README: all listed values are machine-learned estimates of what the stated method would give and should not be cited as calculations or measurements. Some random noise has been added.

At the estimated r2SCAN level, the interface segregation energy (lowest-energy interface site minus semiconductor bulk site) for Sn on the Si sublattice sitting between the Na film and the Si(001) surface (remark: an idealized interface) is about -1.0 eV.
For the C-on-Si substitution at the interface between TiGa3 and Si(001) (remark: an idealized interface), the dopant segregation energy (positive if the dopant prefers the semiconductor interior to every interface site) at the estimated r2SCAN level of theory is about -0.3 eV.
The entry for the Se_Si substitutional defect at the BeAu/Si(111) interface (remark: an idealized interface) records the estimated r2SCAN interface segregation energy (lowest-energy interface site minus semiconductor bulk site) as about -1.38 eV.
Property: interface segregation energy (referenced to the dopant inside the semiconductor, negative if the best interface site attracts it); system: a single S interstitial at the interface that Ge(001) forms with AuCu (remark: an idealized interface); estimated r2SCAN value: about -1.78 eV.
Within the estimated r2SCAN approximation, the dopant segregation energy for the amorphous HfO2/Si(001) heterointerface hosting F at an interstitial site (remark: an idealized interface; a learned potential made the glass) takes the value -2.4 eV.
The estimated r2SCAN result for the dopant segregation energy of the B interstitial at the junction of LaGe and Si(001) (remark: an idealized interface) is about -3.3 eV.
According to estimated r2SCAN, the bulk-to-interface transfer energy (dopant energy at the best interface site minus that in the semiconductor) for an extra Ni atom between lattice sites at the interface of TiNi2Ga on Si(001) (remark: an idealized interface) equals -1.5 eV.
For a single Sb atom replacing Si at the interface of ZrRh3 (relaxed from COD 1539035) on Si(001) (remark: an idealized interface), estimated r2SCAN gives the solute segregation energy (energy with the dopant at its preferred interface site less that with it in the semiconductor) as about -0.7 eV.
With exchange and correlation described by estimated r2SCAN, the interfacial segregation energy for Cu3Se2 on Si(110) with one Te atom in place of a host Si atom at the interface (remark: an idealized interface) is -2.1 eV.
Evaluating the interfacial segregation energy (energy at the preferred interface site, taking the semiconductor interior as zero) for the Mo3Ga (relaxed from COD 4003990)/Si(111) heterointerface hosting interstitial Ta (remark: an idealized interface) with estimated r2SCAN gives -2.72 eV.
Next is one Ni atom in an interstitial position at the junction of Rh and Si(111) (remark: an idealized interface), where estimated r2SCAN puts the segregation energy (best interface site versus semiconductor bulk, negative values favour pile-up) at about -2.1 eV.
With exchange and correlation described by estimated r2SCAN, the dopant segregation energy for H at an interstitial site at the interface of SiGe(110) with an overlayer of Nb3Au2 (relaxed from COD 1510447) (remark: an idealized interface) is -1.4 eV.
For reference, the estimated r2SCAN segregation energy (best interface site versus semiconductor bulk, negative values favour pile-up) for interstitial Na at the interface of Cr on Ge(111) (remark: an idealized interface) is -0.8 eV.
Estimated r2SCAN solute segregation energy (energy with the dopant at its preferred interface site less that with it in the semiconductor) for the As-on-Ge substitution at the boundary between Ge(110) and a film of HfSi2 (remark: an idealized interface): -1.4 eV.
Density functional theory with estimated r2SCAN puts the segregation energy per atom (most stable interface position minus a position inside the semiconductor) for the F interstitial sitting between the TaNi2Ga film and the Si(110) surface (remark: an idealized interface) at about -1.13 eV.
The entry for Ti at an interstitial site sitting between the Pd film and the Ge(001) surface (remark: an idealized interface) records the estimated r2SCAN interface segregation energy as -1.6 eV.
Next is an interface between ScGe (CrB type) and Si(001) containing As occupying one Si site (remark: an idealized interface), where estimated r2SCAN puts the minimum segregation energy (interface minus semiconductor interior, at the most favourable site) at -1.8 eV.
